Estimates, from a fitted model

The ML-estimated stiffness coefficient C44 of the Al-Ir-Co-W compound Al0.8Ir0.316Co6.004W0.88 is of order 162 GPa.